A machine-learned model estimated all of the following values to approximate the stated functional; they are not calculations or measurements. Some random noise has been added.

Modelling the a-Hf0.6Mg0.4O1.6/Si(100) heterointerface hosting a single Al atom replacing Si (remark: an idealized interface; a learned potential made the glass) with ML-predicted r²SCAN, one finds that the interfacial segregation energy (energy at the preferred interface site, taking the semiconductor interior as zero) is -1.2 eV.
This section concerns Ti2In5 on Si(100) with a single F interstitial at the interface (remark: an idealized interface), whose best-site segregation energy (interface minus semiconductor interior) in ML-predicted r²SCAN is -2.0 eV.
Entry for the Sc interstitial at the boundary between Si(111) and a film of Cd (remark: an idealized interface): ML-predicted r²SCAN dopant segregation energy (positive if the dopant prefers the semiconductor interior to every interface site) = -2.33 eV.
The ML-predicted r²SCAN value of the dopant segregation energy (best interface site relative to the semiconductor interior, negative if the interface is preferred) for an extra Zr atom between lattice sites at the plane of contact between ScSi and Si(111) (remark: an idealized interface) is about -1.3 eV.
Result for a single Nb interstitial at the interface of RhSi (FeSi type) on Ge(110) (remark: an idealized interface), ML-predicted r²SCAN level, bulk-to-interface transfer energy (dopant energy at the best interface site minus that in the semiconductor): -3.3 eV.
In the case of an interstitial Sc atom at the junction of ZrSi and Ge(100) (remark: an idealized interface), the minimum segregation energy (interface minus semiconductor interior, at the most favourable site) from ML-predicted r²SCAN is -1.8 eV.
We consider Zn on the Ge sublattice at the interface that Ge(110) forms with Ni2Si (Co2Si type) (remark: an idealized interface), for which the ML-predicted r²SCAN best-site segregation energy is -0.70 eV.
According to ML-predicted r²SCAN, the segregation energy (negative when the best interface site is more stable than a site inside the semiconductor) for an interstitial Co atom in the interfacial region of VRh (relaxed from COD 1523175)/Ge(100) (remark: an idealized interface) equals -1.2 eV.
The ML-predicted r²SCAN result for the dopant segregation energy (positive if the dopant prefers the semiconductor interior to every interface site) of an extra Pt atom between lattice sites where La meets Ge(111) (remark: an idealized interface) is -3.6 eV.
